Machine-learning estimates, not calculations

According to ML-predicted DFT-HSE06, the (Be_i–Al_Si) defect complex in β-Si3N4 (remark: shallow levels aren't counted) has an E(+1/-1) - E_VBM of 4.09 eV.